These calculated values have been blurred a little, so none is exact

approximate HSE06 run on alpha-Al2O3, F replacing O neighboring an O vacancy finished: E_b (positive = bound) for (F_O–V_O)^+1 from F_O^+1 + V_O^0 = 0.19 eV
approximate HSE06 run on monoclinic ZrO2 (P21/c, No. 14), Nb replacing Zr neighboring an O vacancy finished: E_b (positive = bound) for (Nb_Zr–V_O)^-1 from Nb_Zr^-1 + V_O^0 = 0.57 eV
approximate HSE06 run on monoclinic HfO2 (P21/c, No. 14), Sr replacing Hf neighboring Ti replacing Hf (remark: the host may rearrange around Sr_Hf–Ti_Hf(+1); a lower state of Sr_Hf–Ti_Hf(+1) may be missing; the host may rearrange around Sr_Hf(+2)) finished: E_b (positive = bound) for Fermi level at the host's own trapped hole's level = 0.39 eV
approximate HSE06 run on SiC (F-43m), S migration by the interstitial mechanism, 3C, charge 0 (remark: r2SCAN's barrier changed by +0.32 eV from the smaller supercell to the larger, so it may not be converged in the cell's size) finished: E_m (3D) = 1.74 eV
approximate HSE06 run on alpha-quartz SiO2 (P3221, No. 154), Ga replacing Si neighboring Ga replacing Si (remark: the host may rearrange around Ga_Si–Ga_Si(+1)) finished: (+1/0) CTL below the CBM = 7.65 eV
approximate HSE06 run on ordered Hf0.5Zr0.5O2 (Pc, No. 7), La replacing Zr neighboring Ta replacing Hf, ordered alloy structure (remark: some electrons of La_Zr–Ta_Hf(-4) may be the host's own; some electrons of Ta_Hf(-3) may be the host's own) finished: E_b (positive = bound) for (La_Zr–Ta_Hf)^-4 from La_Zr^-1 + Ta_Hf^-3 = -0.07 eV
approximate HSE06 run on wurtzite AlN (P63mc), Be on Al's site next to Li on Al's site finished: E_b (positive = bound) for (Be_Al–Li_Al)^-3 from Be_Al^-1 + Li_Al^-2 = -0.81 eV
approximate HSE06 run on zinc-blende SiGe (F-43m), Sn on Ge's site next to a vacancy of Ge, an ordered alloy (remark: Sn_Ge–v_Ge(0) can rearrange into a lower defect; Sn_Ge(0) can rearrange into a lower defect; v_Ge(0) can rearrange into a lower defect) finished: E_b (positive = bound) for p-type limit, E_F = E_v = 0.32 eV
approximate HSE06 run on diamond (C), substitutional Be neighboring substitutional Be finished: E_b (positive = bound) for (Be_C–Be_C)^+1 from Be_C^0 + Be_C^+1 = 3.25 eV
approximate HSE06 run on Si, substitutional Ge neighboring an interstitial Li atom finished: E_b (positive = bound) for (Ge_Si–Li_i)^+1 from Ge_Si^0 + Li_i^+1 = 0.14 eV
approximate HSE06 run on rutile SnO2 (P42/mnm, No. 136), F replacing O neighboring Ga replacing Sn finished: E_b (positive = bound) for (F_O–Ga_Sn)^+1 from F_O^+1 + Ga_Sn^0 = 0.52 eV
approximate HSE06 run on bixbyite In2O3, F replacing O neighboring an In vacancy (remark: the host may rearrange around F_O–v_In(+2); the host may rearrange around F_O–v_In(+1)) finished: (+2/+1) CTL above the VBM = 0.55 eV
approximate r2SCAN run on GaAs, K_i diffusion, q=+1 finished: E_m (3D) = 1.46 eV
approximate HSE06 run on wurtzite GaN (P63mc), Al on Ga's site next to Sn on Ga's site finished: E_b (positive = bound) for E_F = E_v + E_g/2 = 0.01 eV